# Values estimated by a neural network for possibly hypothetical materials (not calculations)

Ga3AlBi4 (P-43m) by ML-hybrid DFT (HSE06) => enthalpy of formation -0.01 eV per atom
HfTi2Cu3Rh6 (P1) by ML-DFT (r2SCAN) => enthalpy of formation -0.61 eV per atom
NiSn2RuF12 (P1) by ML-DFT (r2SCAN) => enthalpy of formation -2.36 eV per atom
Mg3InGaO6 (R3m) by ML-DFT (r2SCAN) => enthalpy of formation -2.48 eV per atom
Mg11Ti12Al2Co15 (R-3m) by ML-r2SCAN+rVV10 => enthalpy of formation -0.16 eV per atom
Cs7Ag2O6 (Cc) by ML-r2SCAN+U => enthalpy of formation -1.07 eV per atom
Y2Co3Al9 (C2/c) by ML-DFT (r2SCAN) => enthalpy of formation -0.53 eV per atom
Ca2TiSe4 (Pbca) by ML-DFT (r2SCAN) => enthalpy of formation -1.79 eV per atom
La5AuAl2 (I4/mcm) by ML-DFT (r2SCAN) => enthalpy of formation -0.43 eV per atom
RbCdZrCl6 (C2/c) by ML-r2SCAN+U+rVV10 => enthalpy of formation -1.90 eV per atom
LiLa16ZnNi3Rh3 (Pmm2) by ML-DFT (r2SCAN) => enthalpy of formation -0.29 eV per atom
As4Hf3Si (C2/m) by ML-DFT (r2SCAN) => enthalpy of formation -0.87 eV per atom